Within ML-HSE, amorphous Si83La17 oxynitride with 17% N (remark: a learned potential made the glass) is found to have an estimated electronic gap counting tail states of 4.76 eV.

a ThNiAlH<sub>2</sub>(10-12) slab in P6<sub>3</sub>/mmc, No. 194 was studied in ML-r²SCAN, where its surface energy γ equals 1.36 J/m².